According to an ML model of a dielectric-dependent hybrid+SOC, β-Al1.25In0.25Ga0.5O3/β-(Al0.125Ga0.875)2O3, coherently strained to (010)-oriented β-Lu2S3 (remark: this method failed a lab check) has a valence band lineup (β-Al1.25In0.25Ga0.5O3 measured from β-Al0.25Ga1.75O3) of -0.2 eV.
At the ML model of a dielectric-dependent hybrid+SOC level, β-(Al0.625Ga0.375)2O3/β-Al1.5In0.25Ga0.25O3, coherently strained to (001)-oriented β-Al0.5Ga1.5O3 (remark: this method failed a lab check) shows a valence band lineup (β-Al1.25Ga0.75O3 measured from β-Al1.5In0.25Ga0.25O3) of 0.1 eV.